These calculated values have been blurred a little, so none is exact.

Based on approximate r2SCAN meta-GGA, the ΔG_seg at grain boundaries for the Si impurity in Pt at T = 450 K is estimated at -0.94 eV.
In the approximate r2SCAN meta-GGA description of the Ag impurity in Pt at T = 500 K, the ΔG_seg at grain boundaries is about -0.05 eV.
At the approximate r2SCAN meta-GGA level, the ΔG_seg at grain boundaries for Tc solute in hcp Co at 400 K is about -0.3 eV.
When As in Ag at 400 K is treated with approximate r2SCAN meta-GGA, the ΔG_seg at grain boundaries is -0.30 eV.
Estimated ΔG_seg at grain boundaries for the Sn impurity in Ni at T = 400 K (approximate r2SCAN meta-GGA): about -0.7 eV.
The ΔG_seg at grain boundaries obtained with approximate r2SCAN meta-GGA for the Na impurity in Ni at T = 700 K is -0.9 eV.
